formula, space group, system, theory, remark, charge-state transition level (+/0) referenced to the VBM [eV]
Al₂Te₅, #12, fluorine replacing tellurium, ML-DD-RSH-CAM, further charges may be stable, 0.8